Within ML-r²SCAN, Al4Co7 in P-6m2 is found to have a plasma frequency ω_p of 3.9 eV.
Co2Ni3Pt2 in C2/m was studied in ML-r²SCAN, where its plasma frequency ω_p equals 5.3 eV.
Al4Y5 in P2_1/c was studied in ML-r²SCAN, where its plasma frequency ω_p equals 1.6 eV.
Within ML-r²SCAN, Pd7La3P4 in C2/m is found to have a plasma frequency ω_p of 2.4 eV.
PbSb3 in C222 was studied in ML-r2SCAN+rVV10, where its plasma frequency ω_p equals 4.5 eV.
Ni3Co3Be2Sc4 in P-6m2 was studied in ML-r²SCAN, where its plasma frequency ω_p equals 2.7 eV.
Within ML-r²SCAN, Ga3AgCa in I4mm is found to have a plasma frequency ω_p of 6.1 eV.
Pd3BaS4 in Pm-3n was studied in an ML model of the bands' velocities (r2SCAN, with PBEsol's spin-orbit correction), where its intraband plasma energy at the r2SCAN level equals 0.8 eV.